Output of a DFT surrogate for real and hypothetical materials (not simulated directly).

According to ML-RPBE, the HfTiP2 (10-14) surface [R-3m] has an E_ads(C) from RPBE of 3.2 eV.

According to ML-HSE06, an Al-on-Zr substitution in beta-ZrNBr (remark: further charges may be stable) has a transition level ε(+/0) measured from the VBM of 0.3 eV.

At the ML-r2SCAN level, the LiF (110) surface (from the bulk band edges) shows an ionization potential (IP) of 8.3 eV.

According to ML-r²SCAN+rVV10, Mg2P2Se6 [R-3] (300 K) has a kL (no isotope scattering) of 5 W/(m·K).

According to ML-r2SCAN, ScGa3S6 [P-31c] has a modulus of rigidity (G) of 14 GPa.

According to ML-r2SCAN, ZrMgPdCu [F-43m] has a modulus of rigidity (G) of 40 GPa.

At the ML-HSE06 + SOC level, the AlAs–Hg0.25Zn0.5Cd0.25S heterointerface, pseudomorphic on GaAs(001) (remark: this method failed a lab check) shows a valence band discontinuity ΔEv (positive if higher in the first layer) of 0.8 eV.

At the ML-HSE06 + SOC level, the AlSb–InxAl1−xAs (x = 0.5) heterointerface, pseudomorphic on InP(001) (remark: this method failed a lab check) shows a conduction band discontinuity ΔEc (positive if higher in the second layer) of -0.4 eV.

According to ML-r²SCAN+rVV10 with HSE06 band edges, corundum-type In2O3(0001) with a Sn(100) overlayer has a Schottky barrier to the conduction band of -0.5 eV.

At the ML-r2SCAN level, SrMnSn4Pd8 [Pm] shows an enthalpy of formation of -0.5 eV atom⁻¹.

At the ML-r2SCAN level, Pd8AgTe2 [C2/m] shows an enthalpy of formation of -0.2 eV atom⁻¹.

According to ML-r²SCAN+rVV10, Cd2AgSbTe2Se2 [I-42m] has a CBM effective mass of 0.28 m0.

According to ML-r2SCAN, Sc2Cu3Ga [R-3m] has a modulus of rigidity (G) of 58 GPa.

At the ML-r2SCAN level, amorphous SiO2/HfO2 with an oxide layer of 75% P and 25% Rb (remark: a learned potential made the glass; this method failed a lab check; the HfO2 is largely crystalline) shows a Vt shift of -0.98 V.

According to ML-r²SCAN+rVV10, HgCd2SeTe2 [I-4m2] has a bulk modulus K of 46 GPa.

According to ML-r2SCAN, KCuS2 [P4/nmm] has a modulus of rigidity (G) of 14 GPa.

At the ML-r2SCAN level, LaAg2F6 [C2/m] shows a bulk modulus K of 56 GPa.

According to ML-r²SCAN+rVV10 with HSE06 band edges, single-layer MoSi2N4/PtTe (remark: this method failed a lab check) has a Schottky barrier to the conduction band of 1.1 eV.

According to ML-r²SCAN with HSE06 band edges, a NbCr2 contact on 3C-SiC(110) (remark: this method failed a lab check) has a Schottky barrier to the conduction band of 0.4 eV.

At the ML-r2SCAN level, Sc4Sb2CSe6S2 [P2/m] shows a lattice contribution to the thermal conductivity at room temperature (directional average, single isotope per element, r2SCAN + BTE) of 2.3 W/(m·K).

According to ML-RPBE, the (001) surface of Rh2NbGe [I4/mmm] has a DFT-RPBE CO adsorption energy of -1.1 eV.

According to ML-HSE06, an Er-on-Li substitution in Li4WO5 [P-1] (remark: further charges may be stable; 4f levels left out) has a transition level ε(+/0) measured from the VBM of 4.3 eV.

According to ML-r²SCAN with hybrid band edges, an a-BAlO3/4H-SiC stack (remark: a learned potential made the glass; this method failed a lab check) has a conduction band offset (insulator relative to the semiconductor) of 2.0 eV.

According to ML-HSE06, KNaAgCl3 [P21/m] has a predicted bandgap of 4.0 eV.